Hi all, just a reminder that the ML-estimated microhardness of ZrNb2 is 150 HV.
Hi all, just a reminder that the ML-estimated microhardness of Zr0.97Sc0.03 is 400 HV.